Rough figures, taken from calculations and perturbed at random

Task: estimate the approximate r2SCAN result for Ag in interstitial configuration, q = +1 in orthorhombic Si2N2O.
Answer: diffusion barrier (along [0 0 1]) 1.08 eV

Task: estimate the approximate r2SCAN result for Br(i) with charge -1 in 4H-SiC.
Answer: migration barrier (within the (0 0 1) plane) 0.98 eV

Q: What does approximate r²SCAN give for interstitial vanadium diffusion in zincblende GaAs [F-43m, no. 216] (q = +2, unpaired electrons: 3)?
A: The migration barrier (in all three dimensions) is 1.63 eV.